ML estimates for possibly hypothetical materials (not calculations):

- rhombohedral AuBr10Cs4InNa2 (No. 160): ML-r2SCAN + SOC SOC-induced valence-band spin splitting 3.1 meV
- Ba4N2ClH (R-3m): ML-r2SCAN + SOC SOC-induced valence-band spin splitting 0.0 meV
- Na7Cu7C3S9 (P63/mmc): ML-r2SCAN + SOC SOC-induced valence-band spin splitting 0.0 meV
- Rb2SnW3O12 (C2): ML-r2SCAN + SOC SOC-induced valence-band spin splitting 1.7 meV
- monoclinic LiN4TiVZn (No. 7): ML-r2SCAN + SOC SOC-induced valence-band spin splitting 3.2 meV
- Na4ScAl3S8 (R-3m): ML-r2SCAN + SOC SOC-induced valence-band spin splitting 0.0 meV
- monoclinic Ba4Se2Te8Tl6Zn3 (No. 10): ML-r2SCAN + SOC SOC-induced valence-band spin splitting 0.0 meV
- monoclinic C12H9Br2O4P (No. 7): ML-r2SCAN + SOC SOC-induced valence-band spin splitting 0.2 meV
- tetragonal As2Cs2LiSc (No. 115): ML-r2SCAN + SOC SOC-induced valence-band spin splitting 0.0 meV
- tetragonal Gd7LaS4Se8 (No. 114): ML-r2SCAN + SOC SOC-induced valence-band spin splitting 0.0 meV
- trigonal AsGePSi (No. 156): ML-r2SCAN + SOC SOC-induced valence-band spin splitting 0.0 meV
- Ba2Zn2BrF7 (P21/m): ML-r2SCAN + SOC SOC-induced valence-band spin splitting 0.0 meV
- Na2Hf3Ag6Pd2F24 (P21/c): ML-r2SCAN + SOC SOC-induced valence-band spin splitting 0.0 meV
- monoclinic Rb2SSe2Zn2 (No. 12): ML-r2SCAN + SOC SOC-induced valence-band spin splitting 0.0 meV
- triclinic H18O2P22Y4 (No. 2): ML-r2SCAN + SOC SOC-induced valence-band spin splitting 0.0 meV
- tetragonal Ca2Cs2F7Tl (No. 139): ML-r2SCAN + SOC SOC-induced valence-band spin splitting 0.0 meV
- monoclinic S3SbSc (No. 12): ML-r2SCAN + SOC SOC-induced valence-band spin splitting 0.0 meV
- triclinic C20H10F2P2O2 (No. 2): ML-r2SCAN + SOC SOC-induced valence-band spin splitting 0.0 meV
- triclinic BCs2F6Na (No. 1): ML-r2SCAN + SOC SOC-induced valence-band spin splitting 2.6 meV
- monoclinic Be4Cl6F6KY (No. 5): ML-r2SCAN + SOC SOC-induced valence-band spin splitting 1.1 meV
- orthorhombic CsCu2H3 (No. 63): ML-r2SCAN + SOC SOC-induced valence-band spin splitting 0.0 meV
- orthorhombic Nd2Se5U (No. 62): ML-r2SCAN + SOC SOC-induced valence-band spin splitting 0.0 meV
- Li2CdSnI6 (C2): ML-r2SCAN + SOC SOC-induced valence-band spin splitting 28.3 meV
- trigonal Mg5Se4Te (No. 156): ML-r2SCAN + SOC SOC-induced valence-band spin splitting 0.0 meV